Predictions of a model fitted to DFT for materials that may not exist (not first-principles results):

formula	method	remark	result
non-crystalline GeAsSe (atomic ratio Ge:As:Se = 23:36:41)	ML-HSE06	a learned potential made the glass	estimated gap without tail states 1.93 eV
amorphous Al63Si37 oxide	ML-HSE06	a learned potential made the glass	estimated E_gap (incl. tail states) 5.58 eV
non-crystalline SiAsSe (atomic ratio Si:As:Se = 23:21:56)	ML-HSE06	a learned potential made the glass	estimated gap without tail states 2.61 eV
non-crystalline GaSiTeSe (atomic ratio Ga:Si:Te:Se = 4:31:37:28)	ML-r2SCAN+D3	a learned potential made the glass	estimated gap without tail states 1.65 eV
amorphous Ga23Ge9Se46Te22	ML-r2SCAN+D3	a learned potential made the glass	estimated gap without tail states 1.37 eV
non-crystalline Ta–Si–Al–O (16.85 at.% Ta, 13.17 at.% Si, 0.61 at.% Al and 69.37 at.% O)	ML-HSE06	a learned potential made the glass	estimated E_gap (incl. tail states) 4.97 eV
non-crystalline Ti–Al–Si–O (16.1 at.% Ti, 9.8 at.% Al, 9.1 at.% Si and 65 at.% O)	ML-r2SCAN	a learned potential made the glass	estimated E_gap (incl. tail states) 2.97 eV
amorphous Si55Y36Mg9 oxynitride with 15% N	ML-r2SCAN	a learned potential made the glass	estimated E_gap (incl. tail states) 3.86 eV